# Neural-network predictions

Compound & Space group & System & Method & Remark & Defect formation energy at the valence band maximum (q = 0) [eV] \\
\hline
TiZrO4 & P-1 & interstitial O, in the growth that favours it most & ML-r2SCAN with HSE06 band edges & further charges may be stable & 2.68 \\
Ag2 Ge1 Hg1 Se4 & Pmn2$_{1}$ & Sr-for-Ag substitution, at the chemical potential limit most favorable to the defect & ML-r2SCAN+rVV10 with HSE06 band edges & further charges may be stable & 1.17 \\
ScVO4 & I41/a & Ta on V's site, in the growth that favours it most & ML-r2SCAN with HSE06 band edges & further charges may be stable & 0.55 \\
SrBaGe & Pnma & Sr on Ba's site, in the growth that favours it most & ML-r2SCAN with HSE06 band edges & further charges may be stable & -0.01 \\
MgCdZn2Te4 & I-42m & N on Te's site, in the growth that favours it most & ML-r2SCAN+rVV10 with HSE06 band edges & further charges may be stable & 3.02 \\
La2 O6 Se1 & Pmn2$_{1}$ & Mg-for-La substitution, at the chemical potential limit most favorable to the defect & ML-r2SCAN with HSE06 band edges & further charges may be stable & 2.42 \\
Ca3 O5 Zn2 & Pmn2$_{1}$ & interstitial O, at the chemical potential limit most favorable to the defect & ML-r2SCAN with HSE06 band edges & further charges may be stable & 1.62 \\
Al1 Se3 Si1 & P$\bar{3}$1m & As-for-Se substitution, at the chemical potential limit most favorable to the defect & ML-r2SCAN+rVV10 with HSE06 band edges & further charges may be stable & 1.48 \\
Ca2Sn & Pnma & Tb on Ca's site, in the growth that favours it most & ML-r2SCAN with HSE06 band edges & further charges may be stable & 0.33 \\
MgSiAs2 & I-42d & In on Mg's site, in the growth that favours it most & ML-r2SCAN with HSE06 band edges & further charges may be stable & 1.17 \\
Se7 Sn6 & P2$_{1}$/m & vacant Sn site, at the chemical potential limit most favorable to the defect & ML-r2SCAN+rVV10 with HSE06 band edges & further charges may be stable & 0.42 \\
Cd1 Hg2 S3 & Cmc2$_{1}$ & La-for-Hg substitution, at the chemical potential limit most favorable to the defect & ML-r2SCAN+rVV10 with HSE06 band edges & further charges may be stable & 1.14 \\
B2 Mg1 O6 Sn1 & R$\bar{3}$ & Pd at an interstitial site, at the chemical potential limit most favorable to the defect & ML-r2SCAN with HSE06 band edges & further charges may be stable & 4.88 \\
Cd1 S5 Zn4 & I$\bar{4}$m2 & Fe-for-Zn substitution, at the chemical potential limit most favorable to the defect & ML-r2SCAN with HSE06 band edges & further charges may be stable & 0.23 \\
Ag1 Te2 Y1 & P$\bar{4}$2$_{1}$m & Sr-for-Ag substitution, at the chemical potential limit most favorable to the defect & ML-r2SCAN+rVV10 with HSE06 band edges & further charges may be stable & 2.46 \\
Er2 S5 Zr1 & Pnma & vacant S site, at the chemical potential limit most favorable to the defect & ML-r2SCAN with HSE06 band edges & further charges may be stable & 1.79 \\